Surrogate-model predictions

[estimated r2SCAN+rVV10] orthorhombic Ir₂Si(010) on orthorhombic ZrPtGe(100): work of separation = 4.39 J/m²
[estimated r2SCAN+rVV10] orthorhombic NbB(010) on fcc Au(110): work of separation = 3.92 J/m²
[estimated r2SCAN+rVV10] c-BN(111)B on rhombohedral InF₃(0001): work of separation = 2.36 J/m²
[estimated r2SCAN+rVV10] Fm-3m Ag(111) on Pbam Ca2SnO4(010) (remark: this method failed a lab check: work of separation): work of separation = 1 J/m²